# Surrogate-model predictions for real and hypothetical materials

When a (100)-oriented surface of Zr$_{6}$Ni$_{2}$O (space group No. 128) is calculated with ML-r2SCAN, the electron work function is 3.38 eV.
We ran ML-r²SCAN+rVV10 on a (111)-oriented surface of CrTiTe$_{4}$ (space group No. 10) and found that its electron work function is 5.25 eV.